Estimates, from a fitted model

Columns: ML-estimated fundamental band gap [electronvolts]; ML-estimated Debye characteristic temperature [K]; ML-estimated melting point [kelvins]; ML-estimated bulk modulus [GPa]
Ta₂Sb₂PbO₉: 3.31, 347, 1427, 90
CsPbF2.9Cl0.1: 4.41, 173, 854, 28
K₂.₈₅Cs₀.₁₅B₆ClO₁₀: 6.88, 482, 1146, 54
VNO: 1.30, 542, 1419, 120
Er₂Ir₁.₉Sb₀.₁O₇: 0.41, 369, 1933, 200
Cs3Ca3InI12: 3.45, 107, 815, 11
SrLa2H18C6Cl2O6: 5.52, 341, 665, 29
Rb2Hg3I8: 2.53, 91.4, 544, 11
Na₀.₉₈Sc₀.₉Zr₀.₀₂O₂: 5.98, 639, 2249, 100
Cd₃BCPCl₂: 2.47, 225, 900, 41
Zr₂Tl₃CsSe₁₂ (P2₁/c): 1.37, 157, 970, 23
Na₂Au₄S₃: 1.95, 137, 890, 35
GePt2S6: 1.44, 257, 1166, 48
Pd₀.₇Pt₀.₃Se₂: 0.63, 212, 1051, 51
NaTa3(LaO3)4: 2.84, 380, 2127, 140
KYO₂ (Fm3̄m): 6.10, 467, 2245, 90
As₀.₇₄B₀.₂₆: 0.82, 328, 1013, 67
CdO₀.₂Se₀.₈: 1.57, 181, 1389, 58
Cs₃Ge₃PtCl₃O₂₀: 3.42, 236, 730, 29
Cu₁.₇₂Zn₁.₁₆Sn₀.₉₉Se₃.₉₈S₀.₀₂: 1.02, 247, 1108, 60
CdGaSbSe: 0.99, 218, 1138, 55
BaEu₂MnO₅: 2.11, 341, 1960, 120
Rb₂TiCu₂Se₄: 1.80, 207, 1261, 30
Cd₆P₄H₁₄O₂₃: 5.17, 358, 916, 55
CsBiO2: 2.90, 149, 1023, 24
GeH8N2Cl6: 4.69, 243, 410, 13
Na₄Ru₆S₇O₃₀: 1.93, 394, 966, 52
TmH₂FO₂ (P2₁/m): 6.68, 402, 1066, 80
La0.96Fe0.6Pb0.4O3: 1.71, 370, 1831, 150
Li₆Mg₃Ti₃Ga₄O₁₈: 4.04, 612, 1554, 110
Ba₂Fe₂S₅: 0.37, 254, 1485, 48
Nd1.27Sr0.73NiO4 (I4/mmm): 1.35, 393, 1938, 140